| compound | symmetry | theory | magnetization [T] |
|---|---|---|---|
| CrGa6FeSe12 | #15 | ML-r²SCAN+U | 0.037 |
| CoY4Ac3Si4 | #6 | ML-DFT-r2SCAN | 0.034 |